Estimated by a model fitted to DFT

According to ML-predicted HSE06, the chlorine–vacancy complex (Cl$_\text{P}$–V$_\text{P}$) in zinc-blende indium monophosphide has an E$_{bind}$ for (Cl$_\text{P}$-V$_\text{P}$)$^{×}$ from Cl$_\text{P}^{•}$ + V$_\text{P}$′ (> 0 is attractive) of 0.77 eV. At the surrogate HSE06 level, the iron–phosphorus complex (Fe$_\text{Ge}$–P$_\text{Ge}$) in α-quartz germanium(IV) oxide (P3$_1$21) shows an E$_{bind}$ for (Fe$_\text{Ge}$-P$_\text{Ge}$)$^{•}$ from Fe$_\text{Ge}^{×}$ + P$_\text{Ge}^{•}$ (> 0 is attractive) of 0.34 eV. At the surrogate HSE06 level, the manganese–zinc complex (Mn$_\text{Ga}$–Zn$_\text{Ga}$) in wurtzite gallium mononitride shows an E$_{bind}$ for (Mn$_\text{Ga}$-Zn$_\text{Ga}$)′ from Mn$_\text{Ga}^{×}$ + Zn$_\text{Ga}$′ (> 0 is attractive) of 0.2 eV. According to ML-estimated HSE06, the carbon–iodine complex (C$_\text{O}$–I$_\text{O}$) in orthorhombic hafnium(IV) oxide (Pca2$_1$) (remark: shallow levels aren't counted) has a (+1/−1) transition level below the conduction band of 2.79 eV. At the ML-estimated HSE06 level, Cl on O's site next to interstitial F in bixbyite In2O3 (Ia-3) shows an E$_{bind}$ for Fermi level at the host's own trapped hole's level (> 0 is attractive) of 0.07 eV. According to ML-predicted HSE06, C on O's site next to Si on Sr's site in tetragonal SrTiO3 (I4/mcm) (remark: shallow levels aren't counted) has a (+6/+4) transition level above the valence band of 2.54 eV. At the ML-predicted HSE06 level, the indium–tantalum complex (In$_\text{Be}$–Ta$_\text{Be}$) in wurtzite beryllium monoxide (remark: shallow levels aren't counted) shows a (0/−1) acceptor level above the valence band of 7.56 eV. At the ML-HSE06 level, the gallium–nitrogen complex (Ga$_\text{Ge}$–N$_\text{i}$) in zinc-blende Si$_{0.5}$Ge$_{0.5}$ (ordered alloy) (remark: shallow levels aren't counted) shows a (−1/−2) double acceptor level above the valence band of 1.03 eV. At the ML-HSE06 level, the indium–oxygen complex (In$_\text{Si}$–O$_\text{C}$) in 4H-carborundum shows an E$_{bind}$ for E$_F$ at the VBM (> 0 is attractive) of 1.7 eV. At the ML-predicted HSE06 level, the iron–phosphorus complex (Fe$_\text{Al}$–P$_\text{Al}$) in wurtzite aluminium nitride shows an E$_{bind}$ for E$_F$ at midgap (> 0 is attractive) of 0.75 eV. According to ML-r2SCAN, Nb migration by the vacancy mechanism in TaC (Fm-3m) (rock-salt, on Ta's site, paired with a vacancy of Ta) has a migration barrier of 5.1 eV. At the ML-predicted HSE06 level, the molybdenum–sodium complex (Mo$_\text{Ga}$–Na$_\text{i}$) in beta-gallium sesquioxide shows an E$_{bind}$ for (Mo$_\text{Ga}$-Na$_\text{i}$)$^{••}$ from Mo$_\text{Ga}^{•}$ + Na$_\text{i}^{•}$ (> 0 is attractive) of -0.33 eV. According to ML-HSE06, the gallium–copper complex (Ga$_\text{O}$–Cu$_\text{i}$) in theta-aluminum(III) oxide (C2/m) has an E$_{bind}$ for (Ga$_\text{O}$-Cu$_\text{i}$)$^{••}$ from Ga$_\text{O}^{•}$ + Cu$_\text{i}^{•}$ (> 0 is attractive) of 0.44 eV. At the surrogate HSE06 level, Mg on Al's site next to interstitial vanadium (V, which isn't a vacancy) in rhombohedral LaAlO3 (R-3c) (remark: shallow levels aren't counted) shows a (+2/+1) double donor level below the conduction band of 2.87 eV. According to ML-predicted HSE06, the barium–tungsten complex (Ba$_\text{Zr}$–W$_\text{Zr}$) in monoclinic zirconium(IV) oxide (P2$_1$/c) has an E$_{bind}$ for (Ba$_\text{Zr}$-W$_\text{Zr}$)$^{••}$ from Ba$_\text{Zr}^{×}$ + W$_\text{Zr}^{••}$ (> 0 is attractive) of 0.26 eV. According to ML-predicted HSE06, the arsenic–iron complex (As$_\text{C}$–Fe$_\text{i}$) in cubic carbon (Fd-3m) has an E$_{bind}$ for E$_F$ at the VBM (> 0 is attractive) of -1.63 eV. According to surrogate HSE06, the chlorine–scandium complex (Cl$_\text{O}$–Sc$_\text{Cu}$) in cuprite red copper oxide has an E$_{bind}$ for (Cl$_\text{O}$-Sc$_\text{Cu}$)$^{•}$ from Cl$_\text{O}^{×}$ + Sc$_\text{Cu}^{•}$ (> 0 is attractive) of 1.1 eV. According to ML-r2SCAN, C migration by the vacancy mechanism in CdTe (F-43m) (zinc-blende, on Te's site, paired with a vacancy of Te, charge +2) has a migration barrier of 1.37 eV. According to ML-estimated HSE06, Si on La's site next to W on La's site in hexagonal La2O3 (P-3m1) has an E$_{bind}$ for E$_F$ at the CBM (> 0 is attractive) of 0.49 eV. At the ML-predicted HSE06 level, the phosphorus–zirconium complex (P$_\text{N}$–Zr$_\text{Si}$) in β-trisilicon tetranitride (P6$_3$/m) (remark: shallow levels aren't counted) shows a (0/−1) acceptor level below the conduction band of 1.65 eV. According to surrogate HSE06, the nitrogen–cobalt complex (N$_\text{Se}$–Co$_\text{i}$) in 2H-tungsten(IV) selenide has an E$_{bind}$ for E$_F$ at midgap (> 0 is attractive) of 0.72 eV. According to surrogate HSE06, Be on Ga's site next to Fe on Ga's site in zinc-blende GaAs (F-43m) (remark: shallow levels aren't counted) has a (0/−1) acceptor level above the valence band of 0.13 eV. At the surrogate HSE06 level, the palladium–hydrogen complex (Pd$_\text{Ge}$–H$_\text{i}$) in diamond-cubic germanium (Fd-3m) shows an E$_{bind}$ for (Pd$_\text{Ge}$-H$_\text{i}$)′ from Pd$_\text{Ge}^{×}$ + H$_\text{i}$′ (> 0 is attractive) of 1.44 eV. According to ML-estimated HSE06, the vacancy–potassium complex (V$_\text{Hf}$–K$_\text{i}$) in monoclinic ordered Hf$_{0.5}$Zr$_{0.5}$O$_2$ (Pc) (ordered alloy) has an E$_{bind}$ for neutral defects (> 0 is attractive) of 5.83 eV. According to estimated HSE06, a hydrogen interstitial complexed with a vanadium interstitial in elemental silicon-I (remark: shallow levels aren't counted) has a (+1/0) donor level above the valence band of 0.65 eV. At the ML-estimated HSE06 level, the fluorine–titanium complex (F$_\text{O}$–Ti$_\text{Si}$) in orthorhombic disilicon dinitride oxide (Cmc2$_1$) shows an E$_{bind}$ for (F$_\text{O}$-Ti$_\text{Si}$)$^{×}$ from F$_\text{O}^{•}$ + Ti$_\text{Si}$′ (> 0 is attractive) of 1.83 eV. At the estimated HSE06 level, the magnesium–nitrogen complex (Mg$_\text{Sn}$–N$_\text{i}$) in rutile tin(IV) oxide (P4$_2$/mnm) shows an E$_{bind}$ for (Mg$_\text{Sn}$-N$_\text{i}$)$^{•}$ from Mg$_\text{Sn}$′ + N$_\text{i}^{••}$ (> 0 is attractive) of 3.16 eV. At the ML-HSE06 level, Hf on W's site next to interstitial Na in 2H-WS2 (P63/mmc) (remark: shallow levels aren't counted) shows a (0/−1) acceptor level below the conduction band of 1.36 eV. According to ML-HSE06, the yttrium–fluorine complex (Y$_\text{Hf}$–F$_\text{i}$) in zircon-type hafnium(IV) silicate (remark: shallow levels aren't counted) has a (−1/−2) double acceptor level above the valence band of 2.05 eV. At the estimated HSE06 level, Mg on B's site next to Zn on B's site in h-BN (P63/mmc) (remark: shallow levels aren't counted) shows a (0/−1) acceptor level above the valence band of 2.11 eV. According to ML-predicted r2SCAN, migration of the Ti$_\text{Zn}$–V$_\text{Zn}$ pair in wurtzite zinc monoxide (charge state -2) has a migration barrier of 1.51 eV.